Machine-learning estimates for known or invented materials

Q: What does ML-r²SCAN give for gurimite (Ba3V2O8) (remark: without LO-TO splitting)?
A: The ω_max(Γ) is 882 1/cm.

Q: What does ML-r²SCAN give for the point defect Vac_Ru^{0} in lead ruthenium antimonide (Pb6Ru7Sb16) [Fm-3m, no. 225] (ruthenium chemical potential at its upper limit)?
A: The E_f is 0.99 eV.

Q: What does ML-r²SCAN give for Mn2SeO3 [P2_1/c, no. 14] (remark: without LO-TO splitting)?
A: The ω_max(Γ) is 628 1/cm.

Q: What does ML-HSE06 give for zinc calcium oxide (ZnCa2O4) [Pnnm, no. 58]?
A: The estimated VBM–CBM gap is 3.72 eV.

Task: estimate the ML-r2SCAN with hybrid band edges result for 4H-SiC with an a-Sc0.7Ta0.3O1.8 overlayer (remark: a learned potential made the glass; this method failed a lab check).
Answer: conduction band offset (CBO, Sc0.7Ta0.3O1.8 minus 4H-SiC) 0.48 eV

Q: What does ML-r2SCAN+rVV10 give for the (0001) surface plane of cobalt vanadium selenide (CoVSe4) [P6_3/mmc, no. 194]?
A: The surface formation energy is 0.20 J m⁻².

Q: What does ML-r²SCAN give for CaScPd6 [P4/mmm]?
A: The orientation-averaged linear expansion coefficient α(300 K) is 13.7 10⁻⁶/K.

Q: What does ML-r2SCAN with HSE06 band edges give for Zr2Pd/β-Ga2O3(100) (remark: this method failed a lab check)?
A: The electron barrier height is 0.09 eV.